amorphous ZrGaSe (atomic ratio Zr:Ga:Se = 26:11:63) | ML-r2SCAN+rVV10 (remark: a learned potential made the glass) | formation energy -1.09 eV/atom
amorphous Sb11In4Se85 | ML-r2SCAN+rVV10 (remark: a learned potential made the glass) | formation energy -0.02 eV/atom
amorphous Si–Al–B–O (22.7 at.% Si, 8.5 at.% Al, 4.3 at.% B and 64.5 at.% O) | ML-r2SCAN+rVV10 (remark: a learned potential made the glass) | formation energy -2.94 eV/atom
amorphous Zn–B–Al–O (16 at.% Zn, 15.1 at.% B, 12.1 at.% Al and 56.8 at.% O) | ML-r2SCAN+rVV10 (remark: a learned potential made the glass) | formation energy -2.43 eV/atom
amorphous Hf40Fe29Al21La10 oxide | ML-r2SCAN+rVV10 (remark: a learned potential made the glass) | formation energy -3.24 eV/atom
amorphous Sr–Ti–Hf–O (19.5 at.% Sr, 17.9 at.% Ti, 2.4 at.% Hf and 60.2 at.% O) | ML-r2SCAN+rVV10 (remark: a learned potential made the glass) | formation energy -3.39 eV/atom
amorphous CuGaSe (atomic ratio Cu:Ga:Se = 19:13:68) | ML-r2SCAN+rVV10 (remark: a learned potential made the glass) | formation energy -0.22 eV/atom
amorphous SiSbSe (atomic ratio Si:Sb:Se = 30:13:57) | ML-r2SCAN+rVV10 (remark: a learned potential made the glass) | formation energy -0.29 eV/atom